ML-HSE predicts that monoclinic SrInNbO5 (C2, monoclinic) has a normal-incidence reflectivity from ε_∞ of 0.107.

ML-HSE gives NaNiCoF6 (C2/c) a normal-incidence reflectivity from ε_∞ of 0.0432.

ML-r²SCAN gives GeC (P63/mcm) a normal-incidence reflectivity from ε_∞ of 0.212.

ML-HSE predicts that rhombohedral AgMo2RhO6 (R3, rhombohedral) has a normal-incidence reflectivity from ε_∞ of 0.243.

ML-r²SCAN predicts that trigonal Er2O2Se (P-3m1, trigonal) has a normal-incidence reflectivity from ε_∞ of 0.153.

ML-HSE gives monoclinic SrTiSi2O7 (C2, monoclinic) a normal-incidence reflectivity from ε_∞ of 0.090.

ML-r²SCAN gives Hg(NO3)2 (Pa-3) a normal-incidence reflectivity from ε_∞ of 0.069.

ML-r2SCAN and r2SCAN+rVV10 predicts that MgAs2 (I4122) has a normal-incidence reflectivity from ε_∞ of 0.259.

ML-r2SCAN and r2SCAN+rVV10 predicts that SrAg2SnSeS3 (P1) has a normal-incidence reflectivity from ε_∞ of 0.194.

ML-r²SCAN gives monoclinic Ba2PrSbO6 (C2/m, monoclinic) a normal-incidence reflectivity from ε_∞ of 0.112.

ML-r2SCAN and HSE06 gives monoclinic YB2(SO4)4 (C2/m, monoclinic) a normal-incidence reflectivity from ε_∞ of 0.0489.

ML-HSE predicts that trigonal Sc2WO6 (P-31m, trigonal) has a normal-incidence reflectivity from ε_∞ of 0.140.